Learned estimates of DFT results for materials that may not exist (not simulated directly).

Q: What does ML-r2SCAN give for Pt3Ba deposited on a-HfO2 (remark: a learned potential made the glass)?
A: The unrelaxed work of separation is 1.78 J/m².

Task: estimate the ML-r2SCAN result for TiTa deposited on a-Al2O3 (remark: a learned potential made the glass).
Answer: unrelaxed work of separation 3.68 J/m²

Task: estimate the ML-r2SCAN result for crystalline Pt3Y deposited on a-Al2O3, interfacial oxygen 4.5 nm⁻² (remark: a learned potential made the glass).
Answer: unrelaxed work of separation 2.93 J/m²

Task: estimate the ML-r2SCAN result for SrMg deposited on a-HfO2 (remark: a learned potential made the glass).
Answer: unrelaxed work of separation 2.38 J/m²